Surrogate-model predictions

| Formula | Method | Remark | Result |
|---|---|---|---|
| Pd(111) on TiB(101) (FeB structure) | ML-predicted r²SCAN+rVV10 | this method has passed no lab check, and failed one on pairs that react | work of separation (WoS) 4.09 J/m² |
| α-Co2Si(101)/hexagonal CaAgAs(10-10) junction | ML-predicted r²SCAN+rVV10 | this method failed a lab check: work of separation | work of interfacial separation 2.86 J/m² |
| orthorhombic Cu3Sn(100)/cubic Si(110) junction | ML-predicted r²SCAN+rVV10 | this method failed a lab check: work of separation | work of interfacial separation 2.3 J/m² |
| rhombohedral Ni3S2(10-11)/cubic FeCo(110) junction | ML-predicted r²SCAN+rVV10 | - | work of interfacial separation 2.84 J/m² |
| hexagonal YSi2(10-10)/cubic MgAl2O4(110) junction | ML-predicted r²SCAN+rVV10 | this method failed a lab check: work of separation | work of interfacial separation 0.96 J/m² |
| orthorhombic LaRh(111)/hexagonal Hf(10-10) junction | ML-predicted r²SCAN+rVV10 | - | work of interfacial separation 3.18 J/m² |
| cubic Nb3Ge(100)/orthorhombic Hf3AlN(021) junction | ML-predicted r²SCAN+rVV10 | - | work of interfacial separation 3.85 J/m² |
| cubic Ir(100)/tetragonal TaAs(103) junction | ML-predicted r²SCAN+rVV10 | - | work of interfacial separation 3.84 J/m² |
| CuAu(101) on MgTiO3(10−14) (ilmenite structure) | ML-predicted r²SCAN+rVV10 | this method failed a lab check: a work of adhesion's change between two substrates | work of separation (WoS) 0.78 J/m² |
| orthorhombic Pd7Se4(010)/SiO2(110) [I-42d] junction | ML-predicted r²SCAN+rVV10 | this method failed a lab check: work of separation | work of interfacial separation 1.16 J/m² |
| face-centered cubic Au(100)/anticotunnite Cs2S(100) junction | ML-predicted r²SCAN+rVV10 | this method failed a lab check: work of separation | work of interfacial separation 0.54 J/m² |
| full-Heusler Co2FeSi(111)/trigonal Sc2C(0001) junction | ML-predicted r²SCAN+rVV10 | - | work of interfacial separation 3.8 J/m² |